This document contains no calculations or measurements, only machine-learned estimates of what each named method would give. Some random noise has been added.

In the surrogate HSE06 description of the complex formed by phosphorus incorporated on the nitrogen sublattice and interstitial tungsten in wurtzite gallium(III) nitride, the binding energy (positive if they attract) (between neutral defects) is about 1.3 eV.
The value we adopt for the surrogate HSE06 pairing energy (energy cost of separating the pair) for neutral pair from neutral constituents of a pair made of an antimony-for-aluminum substitution and an interstitial zinc atom in alpha-aluminum(III) oxide (R3̄c) is about 1.6 eV.
At the surrogate HSE06 level, the association energy (energy released on pairing, with all species neutral) for the Cr_Mo substitutional defect adjacent to substitutional arsenic on the S site in ML molybdenum disulfide is about 0.84 eV.
Here the pair binding energy (positive = bound) for neutral pair from neutral constituents for Zn replacing N next to C replacing N (ZnN–CN) in sinoite (disilicon dinitride oxide) is given by surrogate HSE06 as about 1.8 eV.
In the surrogate HSE06 description of the Al–S complex (Al_i–S_i) in C-type Y2O3, the binding energy of the complex (energy cost of separating the pair) for neutral pair from neutral constituents is about 6.0 eV.
For the (Ge_Ga–Nb_i) defect complex in GaAs, the binding energy (neutral defects, positive if bound) expected from surrogate HSE06 is about 0.0 eV.
When a vacancy of Al next to interstitial H in zinc-blende AlAs (F-43m) is treated with surrogate HSE06, the E_bind for neutral pair from neutral constituents (energy cost of separating the pair) is 3.2 eV.
The surrogate HSE06 data give the E_bind (positive means attraction) for neutral defects for a cobalt atom occupying a gallium lattice site complexed with an interstitial hydrogen atom (Co_Ga–H_i) in monoclinic InGaZnO4 (IGZO) (P2/m, an ordered alloy) as 1.2 eV.
The surrogate HSE06 prediction for the pairwise binding energy of a single arsenic atom replacing Se as a nearest neighbour of an adsorbed manganese atom in ML tungsten diselenide (remark: all defects neutral) is about 2.1 eV.
The surrogate HSE06 value of the pair binding energy for neutral defects (energy cost of separating the pair) for the Pdᵢ–Hᵢ complex in zinc blende boron nitride is 3.1 eV.
The binding energy Eb (isolated defects minus complex) for neutral defects for Li on Ga's site next to interstitial F in zinc-blende GaP (F-43m), according to surrogate HSE06, is about 1.8 eV.
Question: For a pair made of O-site Si and a vanadium interstitial in rutile GeO2, what is the complex binding energy (energy released on pairing) for neutral pair from neutral constituents in surrogate HSE06? Answer: 1.6 eV.
The short answer is that the surrogate HSE06 defect-defect binding energy for chlorine occupying one S site adjacent to one vanadium atom adsorbed on the sheet in ML molybdenum disulfide (remark: all defects neutral) is 2.3 eV.
Within surrogate HSE06, the pairwise binding energy for the nearest-neighbour configuration of the silver adatom and an adsorbed manganese atom in ML tungsten disulfide (remark: all defects neutral) comes to 1.38 eV.
Surrogate HSE06 predicts the E_b (energy released on pairing) for neutral pair from neutral constituents for the complex formed by a substitutional H impurity at the Te site and a substitutional W impurity at the Zn site in ZnTe (F-43m) to be 0.7 eV.
